Surrogate-model predictions

[surrogate HSE06] alpha-quartz SiO2 (P3221), vacant O site next to interstitial Cu (remark: shallow levels aren't counted): 0/-1 level relative to the VBM = 6.13 eV
[ML-predicted HSE06] HfSiO4 (I41/amd), beryllium substituting for silicon paired with interstitial carbon (remark: shallow levels aren't counted): +4/+3 level relative to the VBM = 0.23 eV